Output of a DFT surrogate for possibly hypothetical materials (not first-principles results)

NiZnRu₂O₈ (R3̄) / ML-r2SCAN / largest spin moment within a sphere: 1.5 μB
Ba₃HoRu₂O₉ (P6₃/mmc) / ML-r2SCAN (remark: 4f moments left out) / largest spin moment within a sphere: 1.2 μB
Al₅NiAu₄ (Pmmm) / ML-r2SCAN / largest spin moment within a sphere: 0.4 μB
K₄MnSe₃O₁₂ (P1̄) / ML-r²SCAN+U / largest spin moment within a sphere: 4.2 μB
Ba₃PuO₆ (Fm3̄m) / ML-r2SCAN / largest spin moment within a sphere: 2.1 μB
PuTiO₃Cl (C2/m) / ML-r2SCAN / largest spin moment within a sphere: 4.3 μB
SrMnTl₂Hg₂F₁₂ (P6̄) / ML-r²SCAN+U / largest spin moment within a sphere: 3.1 μB
Sc₂Fe₃In (R3̄m) / ML-r2SCAN / largest spin moment within a sphere: 2.7 μB